A fitted model's guesses for possibly hypothetical materials (not simulated directly)

- W (tungsten) (Im-3m), Hf at infinite dilution: ML-r2SCAN solution energy relative to the elemental solute -0.17 eV
- As (I41/amd), (100) surface: ML-r2SCAN work function 4.60 eV
- FeSi(110) (P2_13)/InP(110) (F-43m): ML-r²SCAN+rVV10 with HSE06 band edges valence band offset of the film with respect to the substrate 0.52 eV
- monolayer MoTe2 on PdBi2: ML-r²SCAN+rVV10 unrelaxed separation energy per unit area 0.35 J/m2